The ML-estimated longitudinal sound speed of CsI0.8Cl0.2 is on the order of 2.34 km s⁻¹.